Surrogate-model predictions for possibly hypothetical materials (not simulated directly):

formula	space group	system	method	frequency at 50% cumulative lattice thermal conductivity [1/cm]
Lu2Ga3SnSb3S13	Cm	at 300 K	ML-r2SCAN+rVV10	26.1
barium cadmium diphosphate (BaCdP₂O₇)	P2₁/c	temperature: 300 K	ML-DFT (r2SCAN)	38.4
RaGdCuTe3	Cmcm	at 300 K	ML-r2SCAN+rVV10	32.0
IrNi₄Sr₂S₃O₁₈	Imm2	temperature: 300 K	ML-r2SCAN+U	51.8